Output of a DFT surrogate:

Formula & Space group & Case & Theory & Remark & VBM depth below vacuum [eV] \\
\hline
trigonal Sr$_6$In$_3$Ga$_5$As$_{12}$ (0001) & P$\bar{3}$1m & from the bulk band edges & ML-r²SCAN+rVV10 & - & 4.58 \\
monoclinic zinc tungstate (011) & - & from the bulk band edges & ML-DFT (r2SCAN) & - & 7.11 \\
rhombohedral MgCdTeS (11$\bar{2}$0) & R3m & from the bulk band edges & ML-r²SCAN+rVV10 & - & 5.19 \\
monoclinic Pr$_2$(HAsO$_3$)$_3$·H$_2$O (100) & C2/c & from the bulk band edges & ML-hybrid DFT (HSE06) & 4f levels left out & 7.67 \\
CsHf2N3 & P-3m1 & (0001) surface, from the bulk band edges & ML-DFT (r2SCAN) & - & 1.72 \\
rhombohedral Ba$_6$YGa(BS$_3$)$_6$ (40$\bar{4}$1) & R$\bar{3}$ & from the bulk band edges & ML-hybrid DFT (HSE06) & - & 6.36 \\
orthorhombic potassium tetrabromogallate (KGaBr$_4$) & Pnma & (100) face, from the bulk band edges & ML-hybrid DFT (HSE06) & - & 7.55 \\
monoclinic bismuth indate (BiInO$_3$) & P2$_1$/c & (010) face, from the bulk band edges & ML-hybrid DFT (HSE06) & - & 6.43 \\
triclinic Y$_4$AlIn$_3$S$_{12}$ ($\bar{1}$22) & P1 & from the bulk band edges & ML-hybrid DFT (HSE06) & - & 6.81 \\
monoclinic Ba$_6$O$_5$Se (001) & C2/m & from the bulk band edges & ML-r²SCAN+U & - & 3.24 \\
cubic Rb$_2$Ca$_2$Be$_3$F$_{12}$ (100) & P2$_1$3 & from the bulk band edges & ML-hybrid DFT (HSE06) & - & 9.67 \\
monoclinic yttrium tantalate (YTaO$_4$) & C2/c & (010) face, from the bulk band edges & ML-DFT (r2SCAN) & - & 7.89 \\